{"compound": "La(111) on AlF3(01−12) (rhombohedral trifluoride structure)", "method": "ML-r2SCAN+rVV10", "remark": "this method failed a lab check", "interfacial cleavage energy [J m⁻²]": 1.13}
{"compound": "BaPdS2", "space_group": "Cmcm", "method": "ML-HSE06", "predicted energy band gap [eV]": 1.12}
{"compound": "trigonal IrLiS₂", "space_group": "P3̄m1", "method": "ML-r2SCAN", "predicted energy band gap [eV]": 1.40}
{"compound": "CaTl2F8", "space_group": "P21/c", "system": "(011) surface, from the bulk band edges", "method": "ML-r2SCAN", "VBM depth below vacuum [eV]": 9.72}